# Estimates from a network trained on simulations for possibly hypothetical materials (not calculations)

[ML-r2SCAN+U] Ba3Os2VO9 (space group P-3m1): vibrational free energy (298 K) = 24 meV/atom
[ML-r²SCAN] SrAuSi (space group P-6m2): vibrational free energy (298 K) = -43 meV/atom
[ML-r2SCAN+rVV10] Sr6Mg2Sb2Te5 (space group R-3m): vibrational free energy (298 K) = -53 meV/atom
[ML-r²SCAN] ordered In0.875Al0.125P (space group F-43m): vibrational free energy (298 K) = -8 meV/atom
[ML-r²SCAN] SrTiTeO5 (space group Pc): vibrational free energy (298 K) = 29 meV/atom
[ML-r²SCAN] Ra2PO2N2H (space group P212121): vibrational free energy (298 K) = 57 meV/atom
[ML-r2SCAN+rVV10] CaYTlS3 (space group P21/m): vibrational free energy (298 K) = -30 meV/atom
[ML-r²SCAN] Cs2BaOs2PtO11 (space group P21): vibrational free energy (298 K) = 15 meV/atom
[ML-r²SCAN] SrTePtO5 (space group Pmm2): vibrational free energy (298 K) = 30 meV/atom
[ML-r2SCAN+rVV10] SnHKN4O (space group P21/c): vibrational free energy (298 K) = 83 meV/atom
[ML-r2SCAN+rVV10] Bi2Te2O (space group R3m): vibrational free energy (298 K) = -57 meV/atom
[ML-r2SCAN+U] NiNb2O6 (space group C2/c): vibrational free energy (298 K) = 45 meV/atom
[ML-r²SCAN] BaSrPtO3 (space group C2/m): vibrational free energy (298 K) = 0 meV/atom
[ML-r²SCAN] As(PtO3)F (space group P31m): vibrational free energy (298 K) = 37 meV/atom
[ML-r²SCAN] Pr2SiO4(CN2) (space group P-1): vibrational free energy (298 K) = 61 meV/atom
[ML-r²SCAN] CdAlF6 (space group Fm-3m): vibrational free energy (298 K) = 4 meV/atom
[ML-r2SCAN+rVV10] TbSb3S6 (space group P21/m): vibrational free energy (298 K) = -23 meV/atom
[ML-r²SCAN] Ti10Pb6C (space group P-31m): vibrational free energy (298 K) = -21 meV/atom
[ML-r2SCAN+rVV10] ordered GeSe1.5S0.5 (space group C2): vibrational free energy (298 K) = -25 meV/atom
[ML-r²SCAN] CrO3 (space group P63/m): vibrational free energy (298 K) = 52 meV/atom
[ML-r²SCAN] LuZr2F11 (space group Ibam): vibrational free energy (298 K) = 17 meV/atom
[ML-r²SCAN] ScRhSe (space group F-43m): vibrational free energy (298 K) = -16 meV/atom
[ML-r2SCAN+U] HfTcO4 (space group C2/m): vibrational free energy (298 K) = 44 meV/atom
[ML-r²SCAN] Sr4YAs3O12 (space group C2/m): vibrational free energy (298 K) = 24 meV/atom
[ML-r2SCAN+rVV10] CaAl2Te4 (space group P4/nbm): vibrational free energy (298 K) = -39 meV/atom
[ML-r2SCAN+U] ordered Sn0.5Ge0.5F3 (space group R-3): vibrational free energy (298 K) = 7 meV/atom
[ML-r²SCAN] BaFe4Si2Pd18Au4 (space group Cmcm): vibrational free energy (298 K) = -37 meV/atom
[ML-r²SCAN] BiInO3 (space group P63cm): vibrational free energy (298 K) = 14 meV/atom
[ML-r²SCAN] CaZn2Ge2 (space group I4/mmm): vibrational free energy (298 K) = -38 meV/atom
[ML-r2SCAN+rVV10] V4Al2O (space group I4mm): vibrational free energy (298 K) = 26 meV/atom
[ML-r2SCAN+U] Sr3NiO4 (space group Immm): vibrational free energy (298 K) = 11 meV/atom
[ML-r2SCAN+U] Sr4FeAsS8 (space group Cmmm): vibrational free energy (298 K) = -22 meV/atom